compound	functional	result
CoF<sub>2</sub> (100) deposited on GaP (110)	ML-r²SCAN+rVV10 with HSE06 band edges	VBM of CoF<sub>2</sub> relative to GaP -2.10 eV
YNbO<sub>4</sub> (010) deposited on SrMoO<sub>4</sub> (001)	ML-r²SCAN+rVV10 with HSE06 band edges	VBM of YNbO<sub>4</sub> relative to SrMoO<sub>4</sub> 0.23 eV
Fm-3m HgF2(110) on R-3m CuAlO2(01-12)	ML-r²SCAN+rVV10 with HSE06 band edges	VBM of HgF<sub>2</sub> relative to CuAlO<sub>2</sub> -1.78 eV
MgI<sub>2</sub> (0001) deposited on CsO (011)	ML-r²SCAN+rVV10 with HSE06 band edges	VBM of MgI<sub>2</sub> relative to CsO -3.26 eV
BeO (10-10) deposited on AlP (100)	ML-r²SCAN+rVV10 with HSE06 band edges	VBM of BeO relative to AlP -3.72 eV
BaSe (100) deposited on TeO<sub>3</sub> (0001), lattice match 3	ML-r²SCAN+rVV10 with HSE06 band edges	VBM of BaSe relative to TeO<sub>3</sub> 2.25 eV
GaS (0001) deposited on Mg<sub>4</sub>Ta<sub>2</sub>O<sub>9</sub> (0001)	ML-r²SCAN+rVV10 with HSE06 band edges	VBM of GaS relative to Mg<sub>4</sub>Ta<sub>2</sub>O<sub>9</sub> 0.11 eV
CaNb<sub>2</sub>O<sub>6</sub> (100) deposited on CuInSe<sub>2</sub> (110)	ML-r²SCAN+rVV10 with HSE06 band edges	VBM of CaNb<sub>2</sub>O<sub>6</sub> relative to CuInSe<sub>2</sub> -2.40 eV